Estimated by a model fitted to DFT

Calculations on AlP(110)/ZnSnP<sub>2</sub>(110) with ML-estimated r2SCAN+rVV10 yield a work of separation of 2.1 J/m². With ML-estimated r2SCAN+rVV10, we obtain for I4/mmm ZrAl3(101) on F-43m InP(110) (remark: this method failed a lab check: work of separation) a work of separation of 1.8 J/m². Calculations on Al(110)/TiB(001) with ML-estimated r2SCAN+rVV10 yield a work of separation of 3.3 J/m². With ML-estimated r2SCAN+rVV10, we obtain for Sn(110)/Nb<sub>2</sub>AlC(0001) a work of separation of 3.4 J/m².